Estimated by a model fitted to DFT

Crystal & Space group & Case & Functional & Result \\
\hline
diamond cubic silicon & - & N in an interstitial position next to Pd at a substitutional site & ML-estimated DFT-HSE06 & binding energy (positive if they attract) (between neutral defects) 1.4 eV \\
4H-silicon carbide & - & Si-on-C antisite defect next to a Mg-for-Si substitution & ML-DFT-HSE06 & binding energy (positive if they attract) (Mg_Si(0) + Si_C(0) → Mg_Si–Si_C(0)) 1.42 eV \\
alpha-quartz silica & - & Sc-for-Si substitution next to a Ga-for-Si substitution & estimated DFT-HSE06 & binding energy (positive if they attract) (between neutral defects) 0.8 eV \\
rutile germania & P4$_{2}$/mnm & N-for-O substitution next to a Cd-for-Ge substitution & surrogate DFT-HSE06 & binding energy (positive if they attract) (Cd_Ge(0) + N_O(+4) → Cd_Ge–N_O(+4)) 3.29 eV \\
rutile (titanium dioxide) & - & Ti vacancy defect next to a Si-for-Ti substitution & ML-DFT-HSE06 & binding energy (positive if they attract) (Fermi level at mid-gap) 0.35 eV \\
monoclinic HfO2 & P21/c & interstitial Be next to interstitial Fe & ML-DFT-HSE06 & binding energy (positive if they attract) (Be_i(+2) + Fe_i(+1) → Be_i–Fe_i(+3)) -0.32 eV \\
wurtzite GaN & P63mc & Mo on Ga's site next to Se on N's site & estimated DFT-HSE06 & binding energy (positive if they attract) (between neutral defects) 0.53 eV \\
IGZO & P2/m & Fe in an interstitial position next to a La-for-Zn substitution, ordered arrangement of the alloy atoms & ML-predicted DFT-HSE06 & binding energy (positive if they attract) (La_Zn(+1) + Fe_i(0) → La_Zn–Fe_i(+1)) 0.15 eV \\
MgO & Fm-3m & Nb on Mg's site next to interstitial Na & ML-DFT-HSE06 & binding energy (positive if they attract) (between neutral defects) 0.58 eV \\
α-aluminum oxide & - & H in an interstitial position next to a Li-for-Al substitution & ML-predicted DFT-HSE06 & binding energy (positive if they attract) (Fermi level at mid-gap) 1.7 eV \\
wurtzite aluminum nitride & P6$_{3}$mc & Mo-for-Al substitution next to a Fe-for-Al substitution & ML-DFT-HSE06 & binding energy (positive if they attract) (Fe_Al(0) + Mo_Al(+2) → Fe_Al–Mo_Al(+2)) 0.14 eV \\
wurtzite zinc oxide & P6$_{3}$mc & P-for-O substitution next to a Li-for-Zn substitution & estimated DFT-HSE06 & binding energy (positive if they attract) (between neutral defects) 1.9 eV \\